Calculated results with some random noise added

Formula  Space group  Case  Theory  Remark  Result
alpha-quartz GeO2  P3121  P on Ge's site next to a vacancy of Ge  approximate DFT-HSE06  the host may rearrange around P_Ge–v_Ge(+1); P_Ge–v_Ge can rearrange into a lower defect; v_Ge can rearrange into a lower defect  binding energy (positive if they attract) (P_Ge(+1) + v_Ge(0) → P_Ge–v_Ge(+1)) 1.1 eV
IGZO  No. 10  Sn dopant on a Ga site complexed with a vacancy on the In sublattice (Sn_{Ga}–V_{In}), atomically ordered alloy  approximate DFT-HSE06  Sn_Ga–v_In(0) can rearrange into a lower defect; Sn_Ga–v_In can rearrange into a lower defect; the host may rearrange around v_In(0)  binding energy (positive if they attract) (between neutral defects) 1.76 eV
HfZrO4  Pc  F on O's site next to a vacancy of Hf, an ordered alloy  approximate DFT-HSE06  F_O–v_Hf(+1) can rearrange into a lower defect; the host may rearrange around F_O–v_Hf(+1); F_O–v_Hf can rearrange into a lower defect; v_Hf(0) can rearrange into a lower defect; the host may rearrange around v_Hf(0); v_Hf can rearrange into a lower defect  binding energy (positive if they attract) (Fermi level at the host's own trapped hole's level) 0.47 eV
baddeleyite (zirconium oxide)  -  C dopant on an O site complexed with a N dopant on an O site (C_{O}–N_{O})  approximate DFT-HSE06  C_O–N_O(+7) may not be converged; a level of C_O–N_O may be missing  transition level below conduction band (+7/+5) 5.65 eV
β-Ga2O3  C2/m  S on O's site next to Zn on Ga's site  approximate DFT-HSE06  -  binding energy (positive if they attract) (Fermi level at the conduction band's bottom) 0.15 eV
4H-SiC  P63mc  Sc on Si's site next to interstitial C  approximate DFT-HSE06  Sc_Si–C_i(+3) can rearrange into a lower defect; Sc_Si–C_i(+3) may not be converged  binding energy (positive if they attract) (Fermi level at the valence band's top) 1.41 eV
monoclinic hafnium dioxide  No. 14  Sr dopant on a Hf site complexed with a W dopant on a Hf site (Sr_{Hf}–W_{Hf})  approximate DFT-HSE06  -  binding energy (positive if they attract) (Sr_Hf(-2) + W_Hf(+2) → Sr_Hf–W_Hf(0)) 1.09 eV
ZB gallium(III) arsenide  -  B dopant on a Ga site complexed with a Sn dopant on a Ga site (B_{Ga}–Sn_{Ga})  approximate DFT-HSE06  -  binding energy (positive if they attract) (Fermi level at the conduction band's bottom) 0.34 eV
β-Si3N4  P63/m  Si on N's site next to Si on N's site  approximate DFT-HSE06  -  binding energy (positive if they attract) (Fermi level at the valence band's top) -0.24 eV
hafnium orthosilicate  No. 141  P dopant on a Si site complexed with a vacancy on the O sublattice (P_{Si}–V_{O})  approximate DFT-HSE06  -  binding energy (positive if they attract) (between neutral defects) 1.86 eV
MgO  Fm-3m  Cl migration by the vacancy mechanism, rock-salt, on O's site, paired with a vacancy of O, charge +3  approximate DFT-HSE06  -  migration barrier (in all three dimensions) 1.88 eV
wurtzite aluminum nitride  No. 186  C dopant on a N site complexed with an Y dopant on an Al site (C_{N}–Y_{Al})  approximate DFT-HSE06  C_N–Y_Al(+4) may not be converged  transition level above valence band (+4/+3) -0.18 eV
zinc blende indium(III) phosphide  -  Be dopant on an In site complexed with a Mg dopant on an In site (Be_{In}–Mg_{In})  approximate DFT-HSE06  -  transition level below conduction band (0/-2) 1.08 eV
α-aluminium oxide  -  Cl dopant on an O site complexed with a Si dopant on an Al site (Cl_{O}–Si_{Al})  approximate DFT-HSE06  -  transition level below conduction band (0/-1) 0.93 eV
diamond cubic Si  Fd-3m  P on Si's site next to Sb on Si's site  approximate DFT-HSE06  -  transition level above valence band (+2/+1) 0.76 eV
wurtzite GaN  P63mc  Fe on Ga's site next to interstitial N  approximate DFT-HSE06  -  transition level above valence band (0/-1) 2.94 eV